| crystal | space group | system | method | remark | result |
|---|---|---|---|---|---|
| MnSiTa2O8 | C2 | - | ML-r2SCAN+U | without LO-TO splitting | highest Γ-point phonon frequency 988 1/cm |
| Y$_{6}$WO$_{12}$ | R-3 | - | ML-r2SCAN+rVV10 | - | effective mass of electrons 7.6 m_e |
| La$_{2}$AlCrS$_{6}$ | P2$_{1}$/c | - | ML-DFT-r2SCAN | - | modulus of rigidity 44.5 GPa |
| Ta4Ru2In5 | P2/m | - | ML-DFT-r2SCAN | - | intraband plasma frequency 2.78 eV |
| BiSc$_{3}$(BO$_{3}$)$_{4}$ | R-3 | - | ML-DFT-HSE06 | - | high-frequency dielectric constant ε$_{∞}$ 3.69 |
| RbSbO3 | P4mm | temperature: 300 | ML-DFT-r2SCAN | - | isotope-pure κ$_{ph}$ at room temperature, averaged over directions (BTE, r2SCAN) 5.5 W/(m K) |
| FeBeTe$_{2}$ | Pna2$_{1}$ | - | ML-r2SCAN+rVV10, without spin-orbit coupling, over all directions | - | effective mass of electrons 3.7 m_e |
| Ba$_{4}$MgIr$_{3}$P$_{2}$ | Pnma | (3 0 1) surface plane | ML-RPBE | - | RPBE ΔE$_{ads}$(*N) -0.48 eV |